Surrogate-model predictions for materials that may not exist.

| Formula | Theory | Remark | Electron barrier [eV] |
|---|---|---|---|
| 1L molybdenum ditelluride with an Al0.5Si0.5O1.5N0.17 overlayer | ML-r2SCAN with hybrid band edges | a learned potential made the glass; this method failed a lab check | 1.79 |
| SiGe with a Hf0.9Ga0.1O1.95 overlayer | ML-r2SCAN with hybrid band edges | a learned potential made the glass; this method failed a lab check | 1.95 |
| amorphous Zr0.6Ba0.4O1.6 on GaN | ML-r2SCAN with hybrid band edges | a learned potential made the glass; this method failed a lab check | 1.77 |
| amorphous Ta0.8Ti0.2O2.06N0.23 on 4H-SiC | ML-r2SCAN with hybrid band edges | a learned potential made the glass; this method failed a lab check | -0.02 |
| silicon with an Al0.8Ga0.2O1.5 overlayer | ML-r2SCAN with hybrid band edges | a learned potential made the glass; this method failed a lab check | 0.93 |
| In2AsP with an aluminum niobate overlayer | ML-r2SCAN with hybrid band edges | a learned potential made the glass; this method failed a lab check | 2.14 |
| 4H-SiC with a zirconia overlayer | ML-r2SCAN with hybrid band edges | a learned potential made the glass; this method failed a lab check | 0.28 |
| 4H-SiC with a Ti0.7Ba0.3O1.7 overlayer | ML-r2SCAN with hybrid band edges | a learned potential made the glass; this method failed a lab check | -0.07 |
| amorphous Ga2Sr2O5 on GaN | ML-r2SCAN with hybrid band edges | a learned potential made the glass; this method failed a lab check | 1.15 |
| gallium nitride with a Si0.8La0.2O1.9 overlayer | ML-r2SCAN with hybrid band edges | a learned potential made the glass; this method failed a lab check | 3.59 |
| silicon with a Ga0.7Hf0.3O1.65 overlayer | ML-r2SCAN with hybrid band edges | a learned potential made the glass; this method failed a lab check | 0.15 |
| gallium nitride with a Zr0.7B0.3O1.13N0.48 overlayer | ML-r2SCAN with hybrid band edges | a learned potential made the glass; this method failed a lab check | 1.12 |
| gallium nitride with an In0.6Hf0.4O1.7 overlayer | ML-r2SCAN with hybrid band edges | a learned potential made the glass; this method failed a lab check | -0.52 |
| gallium nitride with a P2Zr2O9 overlayer | ML-r2SCAN with hybrid band edges | a learned potential made the glass; this method failed a lab check | 2.83 |
| silicon with an Y0.6Si0.4O1.7 overlayer | ML-r2SCAN with hybrid band edges | a learned potential made the glass; this method failed a lab check | 2.09 |
| 4H-SiC with an Al0.7B0.3O1.09N0.27 overlayer | ML-r2SCAN with hybrid band edges | a learned potential made the glass; this method failed a lab check | 1.36 |